MnTl3F5    ML-estimated compression modulus    37.3 GPa
Fe2Al6    ML-estimated formation enthalpy    -0.30 eV/atom
FeAs1.7Se0.3    ML-estimated band gap    0.57 eV
Zn2K3SbO6    ML-estimated Debye temperature    382 kelvin